Machine-learning estimates, not calculations

ML-predicted r2SCAN+rVV10 gives P42/nmc Nb4O5(100) on P63/mmc Mg(0001) a work per unit area to separate the interface into two free surfaces of 2.1 J m⁻². ML-predicted r2SCAN+rVV10 predicts that ScSe(100) on a Co2MnAl(110) substrate has a work per unit area to separate the interface into two free surfaces of 2.1 J m⁻². ML-predicted r2SCAN+rVV10 gives Ga(010) bonded to B-terminated HfB2(0001) (aluminium diboride type) (remark: this method has passed no lab check, and failed one on pairs that react) a reversible work per unit area to separate the interface into two free surfaces of 3 J m⁻². ML-predicted r2SCAN+rVV10 gives ScS(100) on a B6O(01-12) substrate (remark: this method failed a lab check: work of separation) a work per unit area to separate the interface into two free surfaces of 2.3 J m⁻². ML-predicted r2SCAN+rVV10 gives Ag(110) on a Sc5Ge3(10-10) substrate a work per unit area to separate the interface into two free surfaces of 2.4 J m⁻². ML-predicted r2SCAN+rVV10 predicts that LaPd3(100) on a Mo3Si(110) substrate has a work per unit area to separate the interface into two free surfaces of 4.1 J m⁻². ML-predicted r2SCAN+rVV10 predicts that NbSb2(20-1) on a NbPd3(112) substrate has a work per unit area to separate the interface into two free surfaces of 2.6 J m⁻². ML-predicted r2SCAN+rVV10 predicts that LiZn(111) on a rhombohedral Ga2O3(01-12) substrate (remark: this method failed a lab check: work of separation) has a work per unit area to separate the interface into two free surfaces of 1.7 J m⁻². ML-predicted r2SCAN+rVV10 predicts that FeAl6(111) on a Ni3Si(100) substrate has a work per unit area to separate the interface into two free surfaces of 4.8 J m⁻². ML-predicted r2SCAN+rVV10 predicts that PdCoO2(0001) on a RbH(110) substrate (remark: this method failed a lab check: work of separation) has a work per unit area to separate the interface into two free surfaces of 1.7 J m⁻². ML-predicted r2SCAN+rVV10 predicts that Rb2O(110) on a CuGaSe2(110) substrate has a work per unit area to separate the interface into two free surfaces of 1.1 J m⁻². ML-predicted r2SCAN+rVV10 gives Fm-3m Co(100) on I4/mmm Ba2PbO4(001) (remark: this method failed a lab check: work of separation) a work per unit area to separate the interface into two free surfaces of 1.8 J m⁻².